Surrogate-model predictions

When R-3m Y2C(0001) on P-31m Ta2N(0001) is calculated with ML-estimated r²SCAN+rVV10, the work of separation W<sub>sep</sub> is 3.54 J m-2.

We ran ML-estimated r²SCAN+rVV10 on Os(10-10) on top of FeB(210) and found that its work of separation W<sub>sep</sub> is 4.78 J m-2.

When P-3m1 Ti2O(0001) on P6/mmm ThIr5(11-21) is calculated with ML-estimated r²SCAN+rVV10, the work of separation W<sub>sep</sub> is 5.8 J m-2.

When ZrGe<sub>2</sub>(021) on top of GaAs(110) is calculated with ML-estimated r²SCAN+rVV10 (remark: this method failed a lab check: work of separation), the work of separation W<sub>sep</sub> is 1.24 J m-2.

When KH(110) on top of MgPdF<sub>6</sub>(11-20) is calculated with ML-estimated r²SCAN+rVV10, the work of separation W<sub>sep</sub> is 2.31 J m-2.

We ran ML-estimated r²SCAN+rVV10 on IrO<sub>2</sub>(110) on top of Mo<sub>3</sub>Te<sub>4</sub>(10-11) and found that its work of separation W<sub>sep</sub> is 1.12 J m-2.

When Tm(0001) on top of CaTi<sub>2</sub>O<sub>4</sub>(001) is calculated with ML-estimated r²SCAN+rVV10, the work of separation W<sub>sep</sub> is 2.58 J m-2.

We ran ML-estimated r²SCAN+rVV10 on Fm-3m HfN(100) on I4/mcm Mo5Si3(100) and found that its work of separation W<sub>sep</sub> is 3.19 J m-2.

We ran ML-estimated r²SCAN+rVV10 on F-43m YNiBi(110) on F-43m CdTe(100) and found that its work of separation W<sub>sep</sub> is 1 J m-2.

When Pm-3m HoMg(100) on F-43m YNiBi(110) is calculated with ML-estimated r²SCAN+rVV10 (remark: this method failed a lab check: work of separation), the work of separation W<sub>sep</sub> is 2.09 J m-2.

When R-3m CuCrO2(11-20) on P63/mmc Al5C3N(0001) is calculated with ML-estimated r²SCAN+rVV10, the work of separation W<sub>sep</sub> is 1.67 J m-2.

When Ni<sub>3</sub>Si(100) on top of NaCl(100) is calculated with ML-estimated r²SCAN+rVV10 (remark: this method failed a lab check: work of separation), the work of separation W<sub>sep</sub> is 0.65 J m-2.

We ran ML-estimated r²SCAN+rVV10 on Pt<sub>3</sub>Ge<sub>2</sub>(100) on top of fcc Co(100) and found that its work of separation W<sub>sep</sub> is 3.59 J m-2.

When MoB<sub>2</sub>(10-11) on top of Tl(0001) is calculated with ML-estimated r²SCAN+rVV10, the work of separation W<sub>sep</sub> is 1.97 J m-2.

When TbMg(110) on top of Pd<sub>4</sub>Se(100) is calculated with ML-estimated r²SCAN+rVV10, the work of separation W<sub>sep</sub> is 3.8 J m-2.

When Rh<sub>2</sub>O<sub>3</sub>(001) on top of Ho<sub>2</sub>O<sub>3</sub>(110) is calculated with ML-estimated r²SCAN+rVV10, the work of separation W<sub>sep</sub> is 1.9 J m-2.

We ran ML-estimated r²SCAN+rVV10 on Ni<sub>3</sub>N(11-21) on top of BaCl<sub>2</sub>(001) (remark: this method failed a lab check: work of separation) and found that its work of separation W<sub>sep</sub> is 0.73 J m-2.

When Cmcm CrB(010) on Pm-3m SrZrO3(110) is calculated with ML-estimated r²SCAN+rVV10 (remark: this method failed a lab check: work of separation), the work of separation W<sub>sep</sub> is 1.99 J m-2.

When HgIn(01-12) on top of Mo(110) is calculated with ML-estimated r²SCAN+rVV10, the work of separation W<sub>sep</sub> is 2.66 J m-2.

We ran ML-estimated r²SCAN+rVV10 on Pm-3m ZrRu(111) on Fm-3m Th(110) and found that its work of separation W<sub>sep</sub> is 4.12 J m-2.

When I4/mmm HfH2(101) on Pm-3m SrTiO3(100) is calculated with ML-estimated r²SCAN+rVV10 (remark: this method failed a lab check: work of separation), the work of separation W<sub>sep</sub> is 1.66 J m-2.

We ran ML-estimated r²SCAN+rVV10 on WSi<sub>2</sub>(101) on top of Co<sub>2</sub>MnGe(110) and found that its work of separation W<sub>sep</sub> is 3.64 J m-2.

When PdCoO<sub>2</sub>(0001) on top of SiSe<sub>2</sub>(100) is calculated with ML-estimated r²SCAN+rVV10 (remark: this method failed a lab check: work of separation), the work of separation W<sub>sep</sub> is 2.01 J m-2.

We ran ML-estimated r²SCAN+rVV10 on Mo(111) on top of AlP(100) (remark: this method failed a lab check: work of separation) and found that its work of separation W<sub>sep</sub> is 3.59 J m-2.

When ScGe(010) on top of Th<sub>2</sub>N<sub>2</sub>Te(102) is calculated with ML-estimated r²SCAN+rVV10 (remark: this method failed a lab check: work of separation), the work of separation W<sub>sep</sub> is 1.32 J m-2.

We ran ML-estimated r²SCAN+rVV10 on YAg(110) on top of Ti<sub>2</sub>Se(100) and found that its work of separation W<sub>sep</sub> is 2.25 J m-2.

We ran ML-estimated r²SCAN+rVV10 on V(110) on top of Ti<sub>6</sub>Ge<sub>5</sub>(010) and found that its work of separation W<sub>sep</sub> is 4.29 J m-2.

We ran ML-estimated r²SCAN+rVV10 on P63/m Si3N4(10-10) on R-3m LaCuO2(01-12) and found that its work of separation W<sub>sep</sub> is 1.75 J m-2.

When FeRh(110) on top of MgO<sub>2</sub>H<sub>2</sub>(0001) is calculated with ML-estimated r²SCAN+rVV10 (remark: this method failed a lab check: work of separation), the work of separation W<sub>sep</sub> is 0.34 J m-2.

When Fm-3m Cu(111) on I41/amd Sn(110) is calculated with ML-estimated r²SCAN+rVV10, the work of separation W<sub>sep</sub> is 2.12 J m-2.

We ran ML-estimated r²SCAN+rVV10 on NaHoS<sub>2</sub>(10-14) on top of TeO<sub>2</sub>(110) and found that its work of separation W<sub>sep</sub> is 0.69 J m-2.

We ran ML-estimated r²SCAN+rVV10 on F-43m ZnSe(110) on Fm-3m Mg2Si(111) and found that its work of separation W<sub>sep</sub> is 0.62 J m-2.